Surrogate-model predictions

ML-estimated r²SCAN+rVV10 gives C2/m TaAs2(10-1) on I41/amd YPO4(100) (remark: this method failed a lab check: work of separation) a work of separation of 0.4 J/m².